ML estimates for materials that may not exist.

At the ML-DFT-HSE06 level, interstitial H in orthorhombic Ho2O3 (Pbcn) (remark: further charges may be stable; 4f levels left out) shows a (0/+1) level's depth below the conduction band minimum of 1.8 eV.
At the ML-DFT-HSE06 level, an Al dopant on a Ge site in monoclinic PdGeO4 (C2/m) (remark: further charges may be stable) shows a (0/+1) level's depth below the conduction band minimum of 2.8 eV.
At the ML-DD-RSH-CAM level, a Cl dopant on a S site in hexagonal Rb2S2 (P-62m) (remark: further charges may be stable) shows a (0/+1) level's depth below the conduction band minimum of 2.6 eV.
At the ML-DFT-HSE06 level, an Al dopant on a Zn site in trigonal ordered Mg0.2Zn0.8S (P3m1) (remark: further charges may be stable) shows a (0/+1) level's depth below the conduction band minimum of 0.0 eV.
According to ML-r2SCAN with HSE06 band edges, interstitial H in triclinic CsRb5Sn3As10P2 (P-1) (remark: further charges may be stable) has a (0/+1) level's depth below the conduction band minimum of 0.8 eV.
According to ML-r2SCAN with HSE06 band edges, Si on Ga's site in CuGa2AsSe2 (I-4m2) (remark: further charges may be stable) has a (0/+1) level's depth below the conduction band minimum of 0.0 eV.
At the ML-r2SCAN with HSE06 band edges level, a N dopant on an O site in orthorhombic PdO2 (Pnnm) (remark: further charges may be stable) shows a (0/+1) level's depth below the conduction band minimum of 1.1 eV.
At the ML-DFT-HSE06 level, a Gd dopant on a Ni site in trigonal NiO2 (P-3m1) (remark: further charges may be stable; 4f levels left out) shows a (0/+1) level's depth below the conduction band minimum of 0.9 eV.
According to ML-r2SCAN+rVV10 with HSE06 band edges, an I dopant on a S site in trigonal PtS2 (P-3m1) (remark: further charges may be stable) has a (0/+1) level's depth below the conduction band minimum of 0.2 eV.
At the ML-DFT-HSE06 level, a vanadium dopant on a Ge site in monoclinic Sr2GeO4 (P2_1/c) (remark: further charges may be stable) shows a (0/+1) level's depth below the conduction band minimum of 1.8 eV.
According to ML-DFT-HSE06, a S dopant on a P site in orthorhombic Ca5Al2P6 (Pbam) (remark: further charges may be stable) has a (0/+1) level's depth below the conduction band minimum of 0.3 eV.
At the ML-r2SCAN with HSE06 band edges level, N on O's site in Lu3AuTa12O36 (Pm) (remark: further charges may be stable) shows a (0/+1) level's depth below the conduction band minimum of 2.0 eV.
At the ML-r2SCAN with HSE06 band edges level, interstitial As in Be4As2Te (P42/nmc) (remark: further charges may be stable) shows a (0/+1) level's depth below the conduction band minimum of 1.0 eV.
At the ML-r2SCAN with HSE06 band edges level, C on Li's site in C2Li14Ni3O14 (Immm) (remark: further charges may be stable) shows a (0/+1) level's depth below the conduction band minimum of 1.7 eV.
At the ML-DFT-HSE06 level, an Al dopant on a Mg site in triclinic MgGeP2 (P-1) (remark: further charges may be stable) shows a (0/+1) level's depth below the conduction band minimum of 0.0 eV.
At the ML-DD-RSH-CAM level, a Pt-on-Sr antisite defect in orthorhombic Sr4PtTi2O10 (Cmce) (remark: further charges may be stable) shows a (0/+1) level's depth below the conduction band minimum of 2.8 eV.